Surrogate-model predictions

## tetragonal pentavanadium trisilicide (101)/hexagonal gallium nitride (10-10)
estimated r2SCAN+rVV10 results
remark: this method failed a lab check: work of separation
work of interfacial separation: 2.91 J/m2

## rhombohedral CaPdF₆(01-12)/orthorhombic lanthanum borate (011)
estimated r2SCAN+rVV10 results
work of interfacial separation: 0.69 J/m2

## cubic AuZn(110)/tetragonal Cu₂CdSiTe₄(001)
estimated r2SCAN+rVV10 results
remark: this method failed a lab check: work of separation
work of interfacial separation: 0.92 J/m2

## Li(110) on LiNbO3(11−20) (lithium niobate structure)
estimated r2SCAN+rVV10 results
remark: this method failed a lab check: a work of adhesion's change between two substrates
work of separation (WoS): 1.69 J/m2

## cubic silver hexafluoroantimonate (100)/cubic potassium chloride (100)
estimated r2SCAN+rVV10 results
work of interfacial separation: 0.5 J/m2

## Immm RbO(001) on P42/mnm GeO2(110)
estimated r2SCAN+rVV10 results
work of interfacial separation: 0.56 J/m2

## tetragonal Hf₂Ge(112)/hexagonal Nb₅N₆(0001)
estimated r2SCAN+rVV10 results
work of interfacial separation: 3.67 J/m2

## cubic dysprosium dihydride (111)/cubic YNiBi(110)
estimated r2SCAN+rVV10 results
remark: this method failed a lab check: work of separation
work of interfacial separation: 1.53 J/m2